Machine-learning estimates for real and hypothetical materials

amorphous GaTaO4 on monolayer WS2 | ML-r2SCAN with hybrid band edges (remark: a learned potential made the glass; this method failed a lab check) | conduction band discontinuity (GaTaO4 minus WS2): 0.93 eV
InP0.375As0.625/Cd0.625Zn0.375Se interface, (110) orientation, at the in-plane lattice constant of ZnTe | ML-HSE06+SOC (remark: this method failed a lab check) | barrier height for holes going from InAs0.625P0.375 to Zn0.375Cd0.625Se: 0.69 eV